Surrogate-model predictions

Task: estimate the surrogate r2SCAN result for C in interstitial configuration [0] in tetragonal ZrO2.
Answer: migration barrier 1.9 eV